the In₀.₂₅Al₀.₀₆₂₅Ga₀.₆₈₇₅As₀.₅P₀.₅/Ge₀.₁₂₅Si₀.₈₇₅ heterojunction, (110) orientation, at the in-plane lattice constant of Si was studied in ML-HSE06 + spin-orbit coupling (remark: this method failed a lab check), where its VBO (first layer − the second layer) equals 0.20 eV.